Learned estimates of DFT results.

1. amorphous As37Sb20Sn18Te25: ML-r²SCAN with HSE06's shift (remark: a learned potential made the glass; this method failed a lab check) predicted Tauc gap 0.28 eV